# Neural-network predictions

Q: What does ML-r²SCAN+rVV10 with HSE06 band edges give for Fm-3m LiF(100) on Fdd2 Ba3P4(110)?
A: The E<sub>v</sub>(LiF) - E<sub>v</sub>(Ba<sub>3</sub>P<sub>4</sub>) is -6.3 eV.

Q: What does ML-r²SCAN+rVV10 give for amorphous Hf61Lu39 oxynitride with 7% N (remark: a learned potential made the glass)?
A: The energy of formation ΔE<sub>f</sub> is -3.6 eV per atom.

Task: estimate the ML-r²SCAN+rVV10 result for R-3c Zr3O(0001) on F-43m ZnS(110), fit 2 (remark: this method failed a lab check).
Answer: work of separation (WoS) 2.5 J m⁻²

Q: What does ML-r²SCAN+U give for orthorhombic KZrVF<sub>7</sub> (space group Pnna, orthorhombic) (remark: without LO-TO splitting)?
A: The ω<sub>max</sub>(Γ) is 605 cm^-1.